# Output of a DFT surrogate for materials that may not exist (not simulated directly)

## Ir2SnSb [P-6m2]
ML-DFT (r2SCAN) results
bulk elastic modulus: 177 GPa